Surrogate-model predictions

Q: What does ML-estimated r2SCAN+rVV10 give for I4/mcm Ni₂B(211) grown on Fd-3m LaNi₂(100)?
A: The separation work is 3.49 J/m2.

Q: What does ML-estimated r2SCAN+rVV10 give for I-43d Cu₁₅Si₄(110) grown on Im-3m K(110)?
A: The separation work is 1.23 J/m2.

Q: What does ML-estimated r2SCAN+rVV10 give for P4/mmm BaNb₄O₆(100) grown on I4/mmm WSi₂(101)?
A: The separation work is 2.58 J/m2.

Task: estimate the ML-estimated r2SCAN+rVV10 result for P4/mmm MnIr(112) grown on I4/mmm MoSi₂(001).
Answer: separation work 3.95 J/m2

Task: estimate the ML-estimated r2SCAN+rVV10 result for R-3m RbLuS2(0001) on R-3m RbHoS2(11-20).
Answer: separation work 0.28 J/m2

Q: What does ML-estimated r2SCAN+rVV10 give for Fm-3m ScB₁₂(110) grown on Immm CsS(101) (remark: this method failed a lab check: work of separation)?
A: The separation work is 1.02 J/m2.

Q: What does ML-estimated r2SCAN+rVV10 give for P2₁/m MoTe₂(001) grown on P6₃/mmc PtSn(10-10)?
A: The separation work is 0.56 J/m2.

Task: estimate the ML-estimated r2SCAN+rVV10 result for Pnma PtGe(001) grown on R-3m B₁₃C₂(01-15).
Answer: separation work 2.28 J/m2

Task: estimate the ML-estimated r2SCAN+rVV10 result for Pm-3m HoTl(110) on Fd-3m HfW2(111).
Answer: separation work 3.59 J/m2

Task: estimate the ML-estimated r2SCAN+rVV10 result for Pm-3m VRh₃(100) grown on Pa-3 SrN₂O₆(110) (remark: this method failed a lab check: work of separation).
Answer: separation work 1.62 J/m2

Q: What does ML-estimated r2SCAN+rVV10 give for Pnma Nb₂C(011) grown on R-3m Pt₂Te₃(0001)?
A: The separation work is 1.43 J/m2.

Task: estimate the ML-estimated r2SCAN+rVV10 result for Pm-3m PbTiO₃(110) grown on F-43m ScPtSb(110).
Answer: separation work 1.46 J/m2

Q: What does ML-estimated r2SCAN+rVV10 give for Fm-3m PrH₂(110) grown on P4/nmm Ba₂OTe(001) (remark: this method failed a lab check: work of separation)?
A: The separation work is 0.4 J/m2.

Task: estimate the ML-estimated r2SCAN+rVV10 result for Re(0001) on a Li-terminated LiAlO₂(101) (γ-LiAlO2 type) substrate (remark: this method failed a lab check: a work of adhesion's change between two substrates).
Answer: ideal work of separation (W_sep) 0.75 J/m2

Task: estimate the ML-estimated r2SCAN+rVV10 result for CuAu(101) on a Si₃N₄(0001) (β-silicon nitride structure) substrate (remark: this method failed its lab check).
Answer: ideal work of separation (W_sep) 1.31 J/m2

Task: estimate the ML-estimated r2SCAN+rVV10 result for P6₃/mmc MgMoN₂(0001) grown on R-3c NaNO₃(0001).
Answer: separation work 1.85 J/m2

Q: What does ML-estimated r2SCAN+rVV10 give for Pm-3m TiRe(100) grown on C2/m Lu₂Si₂O₇(110) (remark: this method failed a lab check: work of separation)?
A: The separation work is 1.48 J/m2.

Q: What does ML-estimated r2SCAN+rVV10 give for P-62m CaP(10-10) on Cmcm La3TaO7(001)?
A: The separation work is 1.45 J/m2.

Task: estimate the ML-estimated r2SCAN+rVV10 result for Ag(001) on a PbO(001) (litharge type) substrate (remark: this method failed a lab check: a work of adhesion's change between two substrates).
Answer: ideal work of separation (W_sep) 0.7 J/m2

Q: What does ML-estimated r2SCAN+rVV10 give for Fm-3m PtIn₂(111) grown on P6/mmm FeSn(10-10)?
A: The separation work is 1.5 J/m2.

Q: What does ML-estimated r2SCAN+rVV10 give for Pm-3m FeNi₃(100) grown on P-3m1 CaZn₂As₂(0001) (remark: this method failed a lab check: work of separation)?
A: The separation work is 2.37 J/m2.

Q: What does ML-estimated r2SCAN+rVV10 give for Pm-3m NiAl(110) grown on P2/c ZnWO₄(110) (remark: this method failed a lab check: work of separation)?
A: The separation work is 1.35 J/m2.

Task: estimate the ML-estimated r2SCAN+rVV10 result for Cmcm ZrSi₂(021) grown on R-3m Bi₃Se₄(0001).
Answer: separation work 1.25 J/m2

Task: estimate the ML-estimated r2SCAN+rVV10 result for Pt(001) on an Al-terminated AlB₂(0001) (aluminium diboride type) substrate (remark: this method has passed no lab check, and failed one on pairs that react).
Answer: ideal work of separation (W_sep) 5.86 J/m2

Q: What does ML-estimated r2SCAN+rVV10 give for Fm-3m GdSb(100) grown on I4₁/amd Mo₂N(001)?
A: The separation work is 2.75 J/m2.

Q: What does ML-estimated r2SCAN+rVV10 give for P2₁/c Pd₇Se₂(10-1) grown on Fm-3m Au(111)?
A: The separation work is 2.18 J/m2.

Task: estimate the ML-estimated r2SCAN+rVV10 result for Ca(111) on B-ended ZrB2(0001) (aluminium diboride structure) (remark: this method has passed no lab check, and failed one on pairs that react).
Answer: ideal work of separation (W_sep) 3.89 J/m2

Q: What does ML-estimated r2SCAN+rVV10 give for Fm-3m Au(100) grown on F-43m SiGe(110) (remark: this method failed a lab check: work of separation)?
A: The separation work is 2.33 J/m2.

Task: estimate the ML-estimated r2SCAN+rVV10 result for P6₃/mmc Hf₃Al₃C₅(0001) grown on R-3m AgScO₂(0001) (remark: this method failed a lab check: work of separation).
Answer: separation work 2.53 J/m2

Q: What does ML-estimated r2SCAN+rVV10 give for P6₃/mmc Tm(10-11) grown on P6₃/mmc Os(0001)?
A: The separation work is 4.23 J/m2.

Q: What does ML-estimated r2SCAN+rVV10 give for P6₃/mmc Hf(0001) grown on P-1 Nb₂Se₉(010) (remark: this method failed a lab check: work of separation)?
A: The separation work is 3.3 J/m2.

Task: estimate the ML-estimated r2SCAN+rVV10 result for Pnma MoGe2(001) on I4/mcm V5Si3(110).
Answer: separation work 4.2 J/m2